Machine-learning estimates, not calculations

Crystal  Functional  Remark  Work of separation [J/m²]
P4/nmm LaCuOS(102) grown on F-43m GaAs(110)  ML-predicted r2SCAN+rVV10  -  0.87
P6_3/mmc Ti2AlC(0001) grown on Fm-3m NbC(100)  ML-predicted r2SCAN+rVV10  -  4.07
Cmcm Pd3S(001) grown on Im-3m Cs(100)  ML-predicted r2SCAN+rVV10  -  1.36
I4/mcm Fe2B(211) grown on P4_2/mnm RuO2(110)  ML-predicted r2SCAN+rVV10  -  2.54
In(101) on ZnTiO3(10−14) (ilmenite structure)  ML-predicted r2SCAN+rVV10  this method failed a lab check: a work of adhesion's change between two substrates  0.59
Pm-3m ScAl3(100) on Im-3m Li(111)  ML-predicted r2SCAN+rVV10  -  1.95
C2 Ni5Ge3(100) on F-43m CdTe(110)  ML-predicted r2SCAN+rVV10  this method failed a lab check: work of separation  1.33
P21212 Pd7Se4(110) on I-42d ZnGeP2(101)  ML-predicted r2SCAN+rVV10  this method failed a lab check: work of separation  1.77